Crystal	Symmetry	System	Functional	Result
monoclinic magnesium manganese bismuth sulfide (Mg2MnBi2S6)	C2/m	temperature: 300 K	ML-r2SCAN	heat-capacity-weighted mean anharmonic linewidth relative to frequency (%) 6.28
Ba4AlFe8B7O28	P-1	-	ML-r2SCAN+U	estimated Eg (direct) 2.67 eV